# Approximate values from a learned model for real and hypothetical materials

In0.625Ga0.375As0.375P0.625/InAs1−xPx (x = 0.75) heterostructure, pseudomorphic on InP(001) | ML-HSE06 with spin–orbit coupling (remark: this method failed a lab check) | conduction band discontinuity ΔEc (positive if higher in InAs0.25P0.75) -0.04 eV
AlAs1−xSbx (x = 0.9375)/In0.25Ga0.75As0.5Sb0.5 heterostructure, pseudomorphic on InAs(110) | ML-HSE06 with spin–orbit coupling (remark: this method failed a lab check) | conduction band discontinuity ΔEc (positive if higher in In0.25Ga0.75As0.5Sb0.5) -0.99 eV
In0.0625Al0.5Ga0.4375As/In0.4375Al0.4375Ga0.125As on In0.555Ga0.445As(110) | ML-HSE06 with spin–orbit coupling (remark: this method failed a lab check) | conduction band discontinuity ΔEc (positive if higher in In0.4375Al0.4375Ga0.125As) -0.09 eV
In0.75Al0.1875Ga0.0625P/Hg0.25Zn0.75S0.5Se0.5 heterostructure, pseudomorphic on GaAs(001) | ML-HSE06 with spin–orbit coupling (remark: this method failed a lab check) | conduction band discontinuity ΔEc (positive if higher in Hg0.25Zn0.75S0.5Se0.5) -0.46 eV
indium arsenide/ZnS0.25Se0.0625Te0.6875 heterostructure, pseudomorphic on GaSb(001) | ML-HSE06 with spin–orbit coupling (remark: this method failed a lab check) | conduction band discontinuity ΔEc (positive if higher in ZnS0.25Se0.0625Te0.6875) 1.11 eV
Si1−xGex (x = 0.75)/In0.125Al0.625Ga0.25P heterostructure, pseudomorphic on GaAs(110) | ML-HSE06 with spin–orbit coupling (remark: this method failed a lab check) | conduction band discontinuity ΔEc (positive if higher in In0.125Al0.625Ga0.25P) 0.03 eV
GaAs1−xSbx (x = 0.5)/GaAs1−xSbx (x = 0.3125) heterostructure, pseudomorphic on InAs0.4375P0.5625(110) | ML-HSE06 with spin–orbit coupling (remark: this method failed a lab check) | conduction band discontinuity ΔEc (positive if higher in GaAs0.6875Sb0.3125) -0.22 eV
AlxGa1−xAs (x = 0.75)/InxGa1−xP (x = 0.3125) heterostructure, pseudomorphic on GaAs(001) | ML-HSE06 with spin–orbit coupling (remark: this method failed a lab check) | conduction band discontinuity ΔEc (positive if higher in In0.3125Ga0.6875P) 0.01 eV
MgSe/In0.5Al0.5As0.5P0.5 on In0.875Ga0.125As0.1875P0.8125(110) | ML-HSE06 with spin–orbit coupling (remark: this method failed a lab check) | conduction band discontinuity ΔEc (positive if higher in In0.5Al0.5As0.5P0.5) -0.30 eV
AlxGa1−xAs (x = 0.5625)/Al0.25Ga0.75As0.8125P0.1875 heterostructure, pseudomorphic on GaSb(001) | ML-HSE06 with spin–orbit coupling (remark: this method failed a lab check) | conduction band discontinuity ΔEc (positive if higher in Al0.25Ga0.75As0.8125P0.1875) -0.23 eV
InxGa1−xAs (x = 0.375)/In0.1875Al0.0625Ga0.75As heterostructure, pseudomorphic on GaAs(110) | ML-HSE06 with spin–orbit coupling (remark: this method failed a lab check) | conduction band discontinuity ΔEc (positive if higher in In0.1875Al0.0625Ga0.75As) 0.17 eV
GaAs1−xSbx (x = 0.0625)/InxAl1−xP (x = 0.3125) heterostructure, pseudomorphic on GaAs(001) | ML-HSE06 with spin–orbit coupling (remark: this method failed a lab check) | conduction band discontinuity ΔEc (positive if higher in In0.3125Al0.6875P) 0.03 eV
InxGa1−xAs (x = 0.1875)/GaAs1−xPx (x = 0.5625) heterostructure, pseudomorphic on InP(001) | ML-HSE06 with spin–orbit coupling (remark: this method failed a lab check) | conduction band discontinuity ΔEc (positive if higher in GaAs0.4375P0.5625) 0.38 eV
HgxCd1−xS (x = 0.5625)/Al0.0625Ga0.9375As0.5625Sb0.4375 heterostructure, pseudomorphic on In0.375Ga0.625As(001) | ML-HSE06 with spin–orbit coupling (remark: this method failed a lab check) | conduction band discontinuity ΔEc (positive if higher in Al0.0625Ga0.9375As0.5625Sb0.4375) 1.00 eV
InxGa1−xP (x = 0.9375)/indium phosphide heterostructure, pseudomorphic on InP(001) | ML-HSE06 with spin–orbit coupling (remark: this method failed a lab check) | conduction band discontinuity ΔEc (positive if higher in InP) 0.00 eV
In0.125Ga0.875As/Al0.4375Ga0.5625As0.75Sb0.25 on InP(110) | ML-HSE06 with spin–orbit coupling (remark: this method failed a lab check) | conduction band discontinuity ΔEc (positive if higher in Al0.4375Ga0.5625As0.75Sb0.25) 0.63 eV